Surrogate-model predictions

ML-estimated r2SCAN+rVV10 predicts that hexagonal MoSe2(0001) grown on orthorhombic NdBO3(011) has a work of separation of 0.4 J/m².